Learned estimates of DFT results for materials that may not exist (not first-principles results).

Within ML-r²SCAN, hexagonal NiSn$_{3}$Zr$_{5}$ (P6$_{3}$/mcm, hexagonal) is found to have an imaginary dielectric function ε$_{2}$ (interband only) at 1 eV of 24.9.